| Crystal | Space group | System | Method | Remark | Result |
|---|---|---|---|---|---|
| glassy Zr₀.₈₄Ni₀.₁₆ | - | - | ML-DFT-r2SCAN | a learned potential made the glass | energy of formation from the elements -0.03 eV atom⁻¹ |
| Al₂Ba₄O₇ | P6₃/mmc | - | ML-DFT-r2SCAN | - | effective mass (holes) 2.32 mₑ |
| interface of Al₀.₅₆₂₅Ga₀.₄₃₇₅As₀.₃₁₂₅Sb₀.₆₈₇₅ with Al₀.₆₈₇₅Ga₀.₃₁₂₅As₀.₁₈₇₅Sb₀.₈₁₂₅, strained to InP (110) | - | - | ML-HSE06 + SOC | this method failed a lab check | conduction band lineup (Al₀.₆₈₇₅Ga₀.₃₁₂₅As₀.₁₈₇₅Sb₀.₈₁₂₅ measured from Al₀.₅₆₂₅Ga₀.₄₃₇₅As₀.₃₁₂₅Sb₀.₆₈₇₅) -0.11 eV |
| Si₀.₇₂Mg₀.₂₂Sc₀.₀₆O₁.₇₅ glass | - | - | ML-DFT-r2SCAN | a learned potential made the glass | static dielectric constant 5.60 |
| C4H4BrKN2O3 | P21/c | - | ML-r2SCAN and r2SCAN+rVV10 | - | static relative permittivity 4.58 |
| PdAs₂(100)/RbDyO₂(0001) junction | - | - | ML-r2SCAN+rVV10 | this method failed a lab check | work of separation per unit area 0.45 J/m2 |
| RhPd₇Si₈ | P1̄ | one palladium and one rhodium atom with their lattice sites swapped, charge: 0 | ML-DFT-r2SCAN | - | energy cost of swapping two nearby atoms 0.08 eV |
| Ta5Al9Fe13Ru6 | P-42m | - | ML-DFT-r2SCAN | - | predicted VBM–CBM gap 0.00 eV |
| HfIr/a-HfO₂ | - | - | ML-DFT-r2SCAN | a learned potential made the glass; this method failed a lab check | EWF 3.75 eV |
| Pt₂PdY | P4/mmm | - | ML-DFT-r2SCAN | - | predicted VBM–CBM gap 0.00 eV |
| Sn(NH3)BrI | P1 | - | ML-DFT-HSE06 | - | predicted VBM–CBM gap 3.18 eV |
| CoSnF4 | P-1 | - | ML-r2SCAN+U | - | heat of formation -2.35 eV atom⁻¹ |
| interface of CdMgTe (75% Cd) with Cd₀.₀₆₂₅Mg₀.₉₃₇₅Se₀.₃₇₅Te₀.₆₂₅, strained to CdTe (001) | - | - | ML-HSE06 + SOC | this method failed a lab check | conduction band lineup (Cd₀.₀₆₂₅Mg₀.₉₃₇₅Se₀.₃₇₅Te₀.₆₂₅ measured from Cd₀.₇₅Mg₀.₂₅Te) 0.40 eV |
| Mo₃Nb/a-HfO₂, with 7 O/nm² at the interface | - | - | ML-DFT-r2SCAN | a learned potential made the glass; this method failed a lab check | EWF 4.29 eV |
| Ti8N9 | I4/mmm | (107) surface | ML-DFT-PBEsol | - | work function Φ 3.31 eV |
| I-4 ZnAl2Te4(100) on Pm-3m BaSnO3(100), fit 2 | - | - | ML-r2SCAN+rVV10 with HSE06 band edges | - | valence band lineup (ZnAl₂Te₄ measured from BaSnO₃) 0.13 eV |
| BaVAsO6 | Ibam | - | ML-DFT-r2SCAN | - | shear modulus G 49 GPa |
| LaGa3SnS7 | P21/c | Si on Ga's site, in the growth that favours it most | ML-r2SCAN with HSE06 band edges | further charges may be stable | defect formation enthalpy with the Fermi energy at midgap 0.38 eV |
| Pm-3m TaIr3(100) on P21/c TaON(100) | - | - | ML-r2SCAN+rVV10 | this method failed a lab check | work of separation per unit area 3.18 J/m2 |
| Au3In on GaN(0001) | - | - | ML-r2SCAN with HSE06 band edges | this method failed a lab check | n-SBH 0.91 eV |
| Mo₅V₅Nb₂ | C2/m | - | ML-DFT-PBEsol | - | shear modulus G 61 GPa |
| NbFeBa₂O₆(210) surface | Fm3̄m | - | ML-DFT-r2SCAN | - | surface energy 1.15 J/m2 |
| amorphous Hf81Zr10Ta9 oxide | - | - | ML-r2SCAN with HSE06's shift | a learned potential made the glass; this method failed a lab check | predicted Tauc gap 5.11 eV |
| Al₂GaFeO₆ | R3 | - | ML-r2SCAN+U | - | heat of formation -2.64 eV atom⁻¹ |